Estimated by a model fitted to DFT

| crystal | method | remark | result |
|---|---|---|---|
| HoRh (100) [Pm-3m] grown on SiC2N4 (100) [Pn-3m] | ML-r²SCAN+rVV10 | this method failed a lab check: work of separation | ideal work of separation (W_sep) 2.27 J/m2 |
| Pm-3m TaIr3(111) on P63/mmc WS2(0001) | ML-r²SCAN+rVV10 | this method failed a lab check: work of separation | ideal work of separation (W_sep) 1.3 J/m2 |
| HfSe3 (001) [P2_1/m] grown on CsICl2 (01-12) [R-3m] | ML-r²SCAN+rVV10 | - | ideal work of separation (W_sep) 0.18 J/m2 |
| TaN (100) [Fm-3m] grown on LaZn5 (11-21) [P6/mmm] | ML-r²SCAN+rVV10 | - | ideal work of separation (W_sep) 1.78 J/m2 |
| Pt6Si5 (001) [P2_1/m] grown on LuVO4 (100) [I4_1/amd] | ML-r²SCAN+rVV10 | this method failed a lab check: work of separation | ideal work of separation (W_sep) 1.13 J/m2 |
| LaOS (110) [Cmce] grown on CaSO4 (100) [Cmcm] | ML-r²SCAN+rVV10 | - | ideal work of separation (W_sep) 0.8 J/m2 |
| YNbO4 (010) [C2/c] grown on MgF2 (100) [P4_2/mnm] | ML-r²SCAN+rVV10 | - | ideal work of separation (W_sep) 1.1 J/m2 |
| Pnma FeB(210) on P63/mmc Cd(10-10) | ML-r²SCAN+rVV10 | - | ideal work of separation (W_sep) 1.7 J/m2 |
| Fdd2 PtF4(110) on I-42d SiO2(110) | ML-r²SCAN+rVV10 | - | ideal work of separation (W_sep) 1.68 J/m2 |
| NbN (10-11) [P-6m2] grown on BaCu2Se2 (001) [Pnma] | ML-r²SCAN+rVV10 | this method failed a lab check: work of separation | ideal work of separation (W_sep) 2.76 J/m2 |
| P63/mmc VP(10-10) on P63/mmc BaAgP(10-10) | ML-r²SCAN+rVV10 | this method failed a lab check: work of separation | ideal work of separation (W_sep) 1.24 J/m2 |
| P-6m2 MoP(0001) on P63/mmc Ti(10-10) | ML-r²SCAN+rVV10 | - | ideal work of separation (W_sep) 5.2 J/m2 |
| Co (10-11) [P6_3/mmc] grown on WB2 (0001) [P6_3/mmc] | ML-r²SCAN+rVV10 | - | ideal work of separation (W_sep) 5.33 J/m2 |
| Pt3Si (10-1) [C2/m] grown on Hf5Ge3 (10-10) [P6_3/mcm] | ML-r²SCAN+rVV10 | - | ideal work of separation (W_sep) 4.9 J/m2 |
| BAs (100) [F-43m] grown on BeSiN2 (010) [Pna2_1] | ML-r²SCAN+rVV10 | - | ideal work of separation (W_sep) 2.3 J/m2 |
| Pd (111)/C49-type TiSi2 (010) interface | ML-r²SCAN+rVV10 | this method has passed no lab check, and failed one on pairs that react | separation work 4.58 J/m2 |